To the reader: each result here is what a machine-learned model estimates the named functional would give, not a calculation or measurement. Some random noise has been added.

The ML-HSE06 prediction for the neutral-pair binding energy (positive when the pair is more stable than its separate neutral parts) of B occupying one Zn site in the first coordination shell of a vacancy left by a missing Zn atom in ZnO (P63mc) is about 2.68 eV.
With the ML-r2SCAN functional, the work of separation (relaxed, with the impurity staying on whichever surface gives the lower energy) for an overlayer of Pt(111) on YOF(0001) (rhombohedral oxyfluoride structure) with B impurities at 9.2e14 cm⁻² at the buried interface (remark: not checked against measurements) works out to 0.16 J/m2.
ML-r2SCAN+rVV10 | a film of Ag(111) on Fe2P-type Pd2Si(10-11) with 0.92 ML of C at the interface (remark: this method has passed no lab check, and failed one on pairs that react) | film-substrate work of separation (including relaxation, with the impurity remaining on the surface where it is more stable) | 1.3 J/m²
Entry for an interface between Y3Si5 (AlB2 type with ordered vacancies) and Ge(001) containing the P_Ge substitutional defect (remark: an idealized interface): ML-r2SCAN segregation energy (energy change on moving the dopant from inside the semiconductor to its most stable interface site) = about -1.81 eV.
Within the ML-HSE06 approximation, the pairwise binding energy for the nearest-neighbour configuration of the Mo_i defect and a single vanadium interstitial in germanium (remark: all defects neutral) takes the value about 1.71 eV.
[ML-r2SCAN] The relaxed interfacial work of separation for an overlayer of Ag(001) on TaSi2(11-21) (C40 structure) with S at 13.0 atoms per nm² at the buried interface (remark: not checked against measurements) is 0.71 J/m².
